ML-r²SCAN predicts that Zn<sub>2</sub>MoO<sub>4</sub>(SnO<sub>3</sub>) [P2<sub>1</sub>] (remark: without LO-TO splitting) has a maximum zone-center phonon frequency (no LO-TO splitting) of 927 cm^-1. ML-r2SCAN+U and HSE06 gives CrPtMoO6 [P42nm] an ε<sub>∞</sub> of 8.9. ML-HSE gives V2Ir5Bi [Pbam] an estimated band-gap energy of 0.00 eV. ML-r²SCAN gives Ta<sub>3</sub>B<sub>2</sub>(201) [P4/mbm] an oxygen adsorption energy calculated with the r²SCAN functional of -2.46 eV. ML-r2SCAN+rVV10 predicts that In (101) deposited on paratellurite-structured TeO<sub>2</sub> (100) (remark: this method failed a lab check) has an interfacial cleavage energy of 0.55 J/m². ML-r²SCAN gives LiMnCrS<sub>3</sub> [R3c] an incompressibility of 67 GPa. ML-r2SCAN+rVV10 with HSE06 band edges predicts that monolayer Bi2Se3 on NbC(100) (remark: this method failed a lab check) has an electron barrier height of -0.89 eV. ML-HSE06+SOC gives an In<sub>x</sub>Ga<sub>1−x</sub>N (x = 0.1875)/Mg<sub>0.25</sub>Cd<sub>0.125</sub>Zn<sub>0.625</sub>O heterostructure, (0001) orientation, at the in-plane lattice constant of GaN (remark: this method failed a lab check) a valence-band edge of In<sub>0.1875</sub>Ga<sub>0.8125</sub>N above that of Mg<sub>0.25</sub>Cd<sub>0.125</sub>Zn<sub>0.625</sub>O of 0.28 eV. ML-r2SCAN+rVV10 gives Pd (111) deposited on FeB-structured TiB (101) (remark: this method failed a lab check) an interfacial cleavage energy of 4.46 J/m². ML-r2SCAN+rVV10 with HSE06 band edges predicts that a Pm-3m TbZn (100)/P6<sub>3</sub>mc AlN (10-10) Schottky contact (remark: this method failed a lab check; 4f levels left out) has an electron barrier height of 2.44 eV. ML-r2SCAN with HSE06 band edges predicts that an aluminum-for-magnesium substitution (Al<sub>Mg</sub>) in Mg<sub>3</sub>VSe<sub>4</sub> [Pm-3m] (under the most favorable growth conditions for the defect) (remark: further charges may be stable) has a formation energy with the Fermi level at midgap of 0.71 eV. ML-r²SCAN predicts that CuFeF<sub>5</sub>(01-1) [P-1] (from the bulk band edges) has an IP of 8.28 eV.